A fitted model's guesses for real and hypothetical materials

Co4 Ni15 Os1 Pt20 in I4/m, No. 87 / ML-DFT (r2SCAN) / lightness (L*): 85.9
Al8 Ca3 Mn1 in R3m, No. 160 / ML-DFT (r2SCAN) / calculated density: 2.67 g/cm3
Ce1 O2 Si2 in I4/mmm, No. 139 / ML-DFT (r2SCAN) / transverse sound velocity: 3.36 km s⁻¹
Ag2 Cl4 I1 in C2/m, No. 12 / ML-DFT (r2SCAN) / electronic density of states at the Fermi level N(EF): 0.430 per eV per atom